{"compound": "BL AgS2Br", "method": "ML-r²SCAN+rVV10", "remark": "this method failed a lab check", "work of separation [J/m²]": 0.273}
{"compound": "BL Ta3GeSe6", "method": "ML-r²SCAN+rVV10", "remark": "this method failed a lab check", "work of separation [J/m²]": 0.367}
{"compound": "bilayer NbOsS4", "method": "ML-r²SCAN+rVV10", "remark": "this method failed a lab check", "work of separation [J/m²]": 0.370}
{"compound": "BL Sb2PS2", "method": "ML-r²SCAN+rVV10", "remark": "this method failed a lab check", "work of separation [J/m²]": 0.344}
{"compound": "bilayer HfNbS4", "method": "ML-r²SCAN+rVV10", "remark": "this method failed a lab check", "work of separation [J/m²]": 0.325}
{"compound": "BL NiS", "method": "ML-r²SCAN+rVV10", "remark": "this method failed a lab check", "work of separation [J/m²]": 0.454}
{"compound": "BL InBiSe3", "method": "ML-r²SCAN+rVV10", "remark": "this method failed a lab check", "work of separation [J/m²]": 0.289}
{"compound": "BL CaI2", "method": "ML-r²SCAN+rVV10", "remark": "this method failed a lab check", "work of separation [J/m²]": 0.163}
{"compound": "BL NbFeSe3", "method": "ML-r²SCAN+rVV10", "remark": "this method failed a lab check", "work of separation [J/m²]": 0.325}
{"compound": "BL HfTe", "method": "ML-r²SCAN+rVV10", "remark": "this method failed a lab check", "work of separation [J/m²]": 0.505}
{"compound": "bilayer GaBr3", "method": "ML-r²SCAN+rVV10", "remark": "this method failed a lab check", "work of separation [J/m²]": 0.170}
{"compound": "BL HfSe3", "method": "ML-r²SCAN+rVV10", "remark": "this method failed a lab check", "work of separation [J/m²]": 0.339}